At the ML-r2SCAN+rVV10 with HSE06 band edges level, a Ni(111)/ZnO(10−10) stack shows a Schottky barrier Φn of 0.28 eV.
According to ML-r2SCAN+rVV10 with HSE06 band edges, Ccce AuSn4(010) on P-3m1 CaMg2As2(10-11) (remark: this method failed a lab check) has a Schottky barrier Φn of 1.22 eV.
According to ML-r2SCAN, amorphous SiO2/HfO2 with a dipole layer of Ag oxide (10.9×10¹⁴ cations/cm²) (remark: a learned potential made the glass; this method failed a lab check; the HfO2 is largely crystalline) has a threshold-voltage change (ΔVTH) of -0.945 V.
According to ML-r2SCAN, Si0.42Al0.37Y0.21O1.33N0.25 glass (remark: a learned potential made the glass) has an estimated band gap Eg including band-tail states of 3.74 eV.
At the ML-HSE06 level, CaCl6Gd2NaO5Y3 (space group #8) shows a formation enthalpy of -2.92 eV/atom.
According to ML-r2SCAN, CaGe3Ti (space group #194) has a shear modulus of elasticity of 46.8 GPa.
According to ML-r2SCAN, Al3Ti (space group #139) (remark: without LO-TO splitting) has a top zone-centre optical mode of 375 cm⁻¹.
According to ML-r2SCAN+rVV10, a bilayer of CuS (remark: this method failed a lab check) has a W_sep of 0.382 J/m^2.
According to ML-r2SCAN with HSE06 band edges, Pd on Li's site in LiBO2 (space group I-42d) (remark: further charges may be stable) has a transition level ε(+/0) measured from the VBM of 4.34 eV.
At the ML-r2SCAN+rVV10 with HSE06 band edges level, I4/mmm RbAgO(100) on top of P43212 Cu2S(102) shows a valence band offset (RbAgO relative to Cu2S) of -0.60 eV.
According to ML-HSE06, a S_i center in IrS3Sc (space group #14) (remark: further charges may be stable) has a transition level ε(+/0) measured from the VBM of 0.41 eV.
According to ML-r2SCAN, ε-Fe2N-type CV2 has a direction-averaged coefficient of linear thermal expansion (CLTE) at room temperature of 5.1 10⁻⁶/K.